Surrogate-model predictions

## monoclinic HfO₂, Mn–Al defect pair (Mn_Hf–Al_Hf)
surrogate HSE06 results
complex binding energy for Fermi level at the host's own trapped hole's level (> 0 is attractive): 0.22 eV